Machine-learning estimates, not calculations

crystal  case  method  remark  transition level above valence band (+2/+1) [eV]
4H-SiC  Al on C's site next to O on C's site  ML-HSE06  shallow levels aren't counted  0.47